Properties predicted by machine learning (not simulated directly).

According to ML-r2SCAN+U, trigonal K₅Ta₃Ti₂Ni₃O₁₆ in P3m1 has a shear modulus of 81 GPa.

At the ML-r2SCAN+D3 level, amorphous S₆₅Te₃₅ (remark: a learned potential made the glass) shows a formation energy of 0.07 eV/atom.

At the ML-r2SCAN with HSE06 band edges level, the Pᵢ defect in tetragonal ZnGeP₂ in I4̄2d (defect formation energy minimized over growth conditions) (remark: further charges may be stable) shows a formation energy with Fermi level in mid gap of 3.33 eV.

According to ML-r2SCAN+rVV10, orthorhombic Cs₂Li₂TiS₄ in C222 has a hole mass of 1.53 m_e.